LiAl2AgGe2Se8 (P-1) by ML-r²SCAN+rVV10 (remark: without LO-TO splitting) → ω_max(Γ) 404 cm⁻¹
Ag3BiSe3 (Pnma) by ML-r²SCAN+rVV10 (remark: without LO-TO splitting) → ω_max(Γ) 194 cm⁻¹
monoclinic Zr15WO32 (C2/c) by ML-PBE0 (remark: without LO-TO splitting) → ω_max(Γ) 788 cm⁻¹
Li2TeF6 (P21/c) by ML-r²SCAN+rVV10 (remark: without LO-TO splitting) → ω_max(Γ) 590 cm⁻¹
rhombohedral La3BiS6 (R-3) by ML-r²SCAN+rVV10 (remark: without LO-TO splitting) → ω_max(Γ) 310 cm⁻¹
tetragonal AsAl2Te4 (P4/nnc) by ML-DFT (r2SCAN) (remark: without LO-TO splitting) → ω_max(Γ) 371 cm⁻¹
monoclinic Ag2RuNbO6 (C2) by ML-DFT (r2SCAN) (remark: without LO-TO splitting) → ω_max(Γ) 761 cm⁻¹
tetragonal CaHg2ZnSe4 (I-42m) by ML-r²SCAN+rVV10 (remark: without LO-TO splitting) → ω_max(Γ) 238 cm⁻¹